## P63/mmc VP(10-10) on P-4m2 AlBAs2(100) [zincblende (110)]
ML-r2SCAN+rVV10 results
remark: this method failed a lab check
ideal work of separation (W_sep): 1.50 J/m²